Estimates, from a fitted model

# ML-estimated highest optical phonon frequency [cm-1]; ML-estimated Debye temperature [kelvin]
palladium pernitride: 1139 421
Rb2KYBr6: 207 138
nitrosyl chloride: 1601 174
Cd3Ga2Hg4Te10: 202 151
NdLu3(BO3)4: 1328 454
YFeAsO (#129): 486 340
Ti2BAsO8: 1199 517
AgFe2BiSe6: 248 182